Surrogate-model predictions

Q: What does surrogate HSE06 give for a single C atom replacing O and Zr substituting for Al on neighbouring sites in θ-Al2O3?
A: The binding energy (attraction positive) for C_O(+3) + Zr_Al(+1) → C_O–Zr_Al(+4) is -1.25 eV.

Q: What does surrogate HSE06 give for Sc at a C site paired with a Li_i interstitial in 4H-SiC?
A: The E_B (neutral) is 2.83 eV.

Q: What does ML-HSE06 give for Ni substituting for Zr and Ta occupying one Zr site side by side in monoclinic ZrO2?
A: The binding energy for Ni_Zr(-2) + Ta_Zr(0) → Ni_Zr–Ta_Zr(-2) is 0.26 eV.

Task: estimate the ML-HSE06 result for substitutional Li on the Hf sublattice paired with Lu replacing a Hf atom in polar orthorhombic HfO2.
Answer: pair binding energy for a Fermi level at mid-gap -0.36 eV

Task: estimate the ML-estimated HSE06 result for the Cl_N-V_N pair in alpha-GaN.
Answer: equilibrium binding energy at the valence band's top -1.43 eV

Q: What does surrogate HSE06 give for the first-neighbour pair formed by Hf occupying one Si site and an interstitial Be atom in β-Si3N4?
A: The association energy for Hf_Si(0) + Be_i(+2) → Hf_Si–Be_i(+2) is 0.46 eV.

Task: estimate the ML-estimated HSE06 result for C on O's site next to interstitial vanadium (V, which isn't a vacancy) in beta-Ga2O3 [C2/m].
Answer: pair binding energy ((C(O)–vanadium(i))^•••••• from C(O)^•••• + vanadium(i)^••, positive = bound) -1.94 eV

Q: What does estimated HSE06 give for the nearest-neighbour configuration of Li at a site normally held by Si and an extra Co atom between lattice sites in silicon?
A: The complex binding energy for total charge -1 is 1.33 eV.

Q: What does surrogate HSE06 give for a nearest-neighbor pair of a Sr atom occupying a La site and substitutional Li on the La sublattice in hexagonal La2O3 [P-3m1]?
A: The association energy for Li_La(-2) + Sr_La(-1) → Li_La–Sr_La(-3) is -0.07 eV.

Task: estimate the ML-predicted HSE06 result for Sn substituting for B beside a La_B substitution in cubic BN.
Answer: binding energy (attraction positive) for La_B(0) + Sn_B(+1) → La_B–Sn_B(+1) -0.03 eV